Estimated by a model fitted to DFT

## monoclinic HfO2, As atom occupying an O site next to Sn replacing a Hf atom
surrogate HSE06 results
stabilization energy of the pair in As_O(+3) + Sn_Hf(0) → As_O–Sn_Hf(+3): 0.74 eV

## wurtzite GaN, first-neighbour pair formed by Ti substituting for Ga and Mn on the Ga sublattice
surrogate HSE06 results
binding energy (positive if they attract) (Mn_Ga(-1) + Ti_Ga(+1) → Mn_Ga–Ti_Ga(0)): 0.66 eV